hafnium nickel antimonide (HfNiSb) [F-43m], (110) facet by ML-r2SCAN → surface energy 1.11 J/m²
BaTeO3 [P21/m], lanthanum atom occupying a barium lattice site (La_Ba), growth conditions most conducive to defect formation by ML-r²SCAN with HSE06 band edges (remark: further charges may be stable) → formation energy with Fermi level in mid gap 0.00 eV
NdMg2Si4Sn [I4/mmm] by ML-r2SCAN → plasma frequency 4.49 eV
RbHICl [Pmn21] by ML-r²SCANh → electronic permittivity 2.59
YLa3Sb4Te12 [C2] by ML-HSE06 → predicted band gap 1.08 eV
Ba-Pt-Zn-Ga compound Ba2Pt4ZnGa3 [P-4m2] by ML-r2SCAN → plasma frequency 4.32 eV
Li4B9S9(23-1) [P-1] by ML-r²SCAN+D4 → ionization potential 5.77 eV
NiPd4ZnAs [P4/mmm] by ML-r2SCAN → plasma frequency 3.58 eV